These calculated values have been blurred a little, so none is exact

We ran approximate HSE06 on the B_Si-Hf_Si complex in β-Si3N4 and found that its pair binding energy at total charge -1 is 0.62 eV.

When substitutional Ta on the Hf site as a nearest neighbour of the Sr-on-Hf substitution in HfZrO4 (Pc) (an ordered alloy) is calculated with approximate HSE06 (remark: the host may rearrange around Sr_Hf–Ta_Hf(+2); the host may rearrange around Sr_Hf(+1)), the binding energy of the complex formed via Sr_Hf(+1) + Ta_Hf(+1) → Sr_Hf–Ta_Hf(+2) is -0.04 eV.

When a complex of Si at an Al site and a V_La vacancy in rhombohedral LaAlO3 is calculated with approximate HSE06 (remark: at or just beyond a band edge in HSE06), the transition level above valence band (-2/-4) is 5.56 eV.

When Ti in interstitial configuration in charge state +4 in HfO2 (Pca21) (polar orthorhombic) is calculated with approximate r2SCAN, the long-range migration barrier (along [0 0 1]) is 2.07 eV.

We ran approximate HSE06 on Fe migration by the interstitial mechanism in C (Fd-3m) (diamond-cubic, charge 0, unpaired electrons: 2) and found that its rate-limiting migration barrier (in all three dimensions) is 0.64 eV.

We ran approximate HSE06 on Be on Ga's site next to S on O's site in monoclinic Ga2O3 and found that its E(+3/+1) − E_VBM is 1.55 eV.

When a complex of substitutional P on the Si sublattice and interstitial Si in diamond cubic Si (Fd-3m) is calculated with approximate HSE06 (remark: P_Si–Si_i(+1) has rearranged away from the named sites; P_Si–Si_i(0) has rearranged away from the named sites), the location of ε(+1/0) above the valence band edge is 1.07 eV.

When the C_N-C_N complex in bulk hexagonal BN is calculated with approximate HSE06, the defect-pair binding energy for C_N(0) + C_N(0) → C_N–C_N(0) is 0.07 eV.

When the 0 state of interstitial Ar atoms in In0.5Ga0.5As, with In and Ga in alternate (001) planes (the real alloy is mostly random) is calculated with approximate HSE06 (remark: In r2SCAN, at the highest saddle, a mostly filled level lies 0.19 eV above the host's conduction edge, so with that method's gap the defect may not hold this charge there), the long-range migration barrier (within the (0 0 1) plane) is 0.74 eV.

When the F_i-H_i pair in monoclinic ZrO2 (P21/c) is calculated with approximate HSE06 (remark: F_i–H_i can rearrange into a lower defect), the 0/-2 ionization level above the VBM is 4.36 eV.

When N on the O site beside a F_O substitution in crystalline InGaZnO4, with Ga and Zn ordered in rows is calculated with approximate HSE06, the +1/0 charge-state transition energy above the VBM is 1.88 eV.

When Cu migration by the interstitial mechanism in CdTe (F-43m) (zinc-blende, charge +1) is calculated with approximate HSE06, the diffusion barrier (in all three dimensions) is 0.82 eV.

We ran approximate HSE06 on a complex of boron substituting for gallium and substitutional lithium on the gallium sublattice in wurtzite GaN and found that its energy of the 0/-1 transition above the valence band top is 1.04 eV.

When vacancy-mediated Mg diffusion in Al2O3 (C2/m) (θ-phase, on Al's site, paired with a vacancy of Al, charge -4) is calculated with approximate r2SCAN, the energy barrier for diffusion (excluding formation) (along [0 1 0]) is 2.56 eV.

When the Hf_Si-Na_i complex in alpha-quartz SiO2 (P3221) is calculated with approximate HSE06 (remark: the host may rearrange around Hf_Si–Na_i(-1); the host may rearrange around Na_i(-1)), the defect-pair binding energy for Hf_Si(0) + Na_i(-1) → Hf_Si–Na_i(-1) is 0.97 eV.

We ran approximate HSE06 on N on O's site next to Si on In's site in bixbyite In2O3 (remark: the host may rearrange around N_O–Si_In(+2)) and found that its transition level above valence band (+2/0) is 1.99 eV.

When the nearest-neighbour pair of the Be_In substitutional defect and a single Mg atom replacing In in zinc-blende InP (F-43m) is calculated with approximate HSE06, the reaction energy gain for Be_In(-1) + Mg_In(-1) → Be_In–Mg_In(-2) is -0.37 eV.

We ran approximate HSE06 on the C interstitial with Ge on the Si sublattice as its nearest neighbour in 4H-SiC and found that its association energy for Ge_Si(0) + C_i(+1) → Ge_Si–C_i(+1) is -0.46 eV.

We ran approximate HSE06 on substitutional C on the Si sublattice beside substitutional As on the Si sublattice in zinc-blende SiGe (an ordered alloy) (remark: As_Si–C_Si(+1) can rearrange into a lower defect; C_Si(0) can rearrange into a lower defect) and found that its equilibrium binding energy at the valence band's top is 0.12 eV.

We ran approximate HSE06 on Be on Al's site next to a vacancy of N in wurtzite AlN and found that its location of ε(+2/+1) above the valence band edge is 1.52 eV.

We ran approximate r2SCAN on vacancy-assisted Mn on Ti sites (with V_Ti) in TiN (rock-salt) and found that its migration energy (in all three dimensions) is 3.78 eV.

We ran approximate HSE06 on O on S's site next to Ta on W's site in bulk 2H-WS2 and found that its binding energy (positive if they attract) (between neutral defects) is 0.21 eV.